Surrogate-model predictions for materials that may not exist.

Compound, Symmetry, Theory, Predicted E_gap [eV]
monoclinic ordered Cd1.5Hg1.5FeF8, "C2/c, No. 15", ML-r2SCAN meta-GGA, 0.0